# Predictions of a model fitted to DFT for known or invented materials (not calculations)

Within ML-r2SCAN, the (010) face of orthorhombic B3 Fe2 (space group Cmcm) is found to have a tensile surface stress averaged over directions of 2.99 N/m. trigonal Ba1 In1 Ni1 O4 (space group P31c) was studied in ML-r2SCAN, where its magnon bandwidth equals 127 meV.